Within ML-r2SCAN meta-GGA, trigonal Co2Ga3Ni [P-3m1] is found to have a ΔHf of -0.25 eV/atom.
Within ML-r²SCAN+rVV10 with HSE06 band edges, Pm-3m LaCd(100) on I4/m Ba2CaWO6(110) (remark: this method failed a lab check) is found to have an electron Schottky barrier of 0.20 eV.
melt-quenched amorphous Fe0.77Si0.16Ta0.07 was studied in ML-r2SCAN meta-GGA (remark: a learned potential made the glass), where its material density equals 8.13 g cm⁻³.
Within ML-r²SCAN+rVV10, monoclinic Se6Sn2Ti [C2] (at T = 300 K) is found to have a lattice thermal conductivity κ_pure of isotopically pure material of 1.74 W/m·K.
triclinic As2HgO7Sr [P-1] was studied in ML-r2SCAN meta-GGA, where its incompressibility equals 69 GPa.
Rb2MnO4 [Pnma] was studied in ML-r²SCAN+U (remark: without LO-TO splitting), where its ω_max(Γ) equals 930 cm⁻¹.
Within ML-r²SCAN+rVV10 with HSE06 band edges, Rb vacancy in RbInAs4 [C2] (in the growth that favours it most) (remark: further charges may be stable) is found to have a defect formation energy E^f for a mid-gap Fermi level of 0.63 eV.
Within ML-r²SCAN+rVV10, glassy Te0.5Ta0.19Nb0.18Ti0.13O2.19 (remark: a learned potential made the glass) is found to have a material density of 5.57 g cm⁻³.